Please note that all values here are machine-learned estimates of the indicated method's results, not actual calculations or measurements. Some random noise has been added.

ML-r2SCAN bulk-to-interface transfer energy (dopant energy at the best interface site minus that in the semiconductor) for a single Na interstitial at the plane of contact between Ti2AlN and Si(001) (remark: an idealized interface): about -1.25 eV.
The entry for WNi4 (relaxed from COD 1523560) on Si(110) with As on a host lattice site at the interface (remark: an idealized interface) records the ML-r2SCAN segregation energy (energy change on moving the dopant from inside the semiconductor to its most stable interface site) as -0.32 eV.
The ML-r2SCAN segregation energy per dopant atom for Y2In (relaxed from COD 1539401) on SiGe(001) with Sn at a site normally held by Si at the interface (remark: an idealized interface) is -0.2 eV.
When one Sc atom in an interstitial position at an interface site in the Ta2B (relaxed from COD 1511330)/Si(111) stack (remark: an idealized interface) is treated with ML-r2SCAN, the segregation energy (dopant energy at the best interface site minus that inside the semiconductor) is about -2.8 eV.
For the YGa2/SiGe(110) interface with the P-on-Si substitution (remark: an idealized interface), the ML-r2SCAN segregation energy (minimum dopant energy over interface sites minus its energy within the semiconductor) is -1.2 eV.
For a system consisting of C at an interstitial site at an interface site in the PtGe2/Ge(001) stack (remark: an idealized interface), the ML-r2SCAN segregation energy per atom (most stable interface position minus a position inside the semiconductor) is -2.02 eV.
This section concerns the Mg_Si substitutional defect at the plane of contact between V3Pd (relaxed from COD 1523039) and Si(110) (remark: an idealized interface), whose interface segregation energy (referenced to the dopant inside the semiconductor, negative if the best interface site attracts it) in ML-r2SCAN is about -2.55 eV.
Method: ML-r2SCAN; property: bulk-to-interface transfer energy (dopant energy at the best interface site minus that in the semiconductor); structure: the Te_Ge substitutional defect at the Ge(110) face beneath a layer of C49-TiSi2 (remark: an idealized interface); value: -2.5 eV.
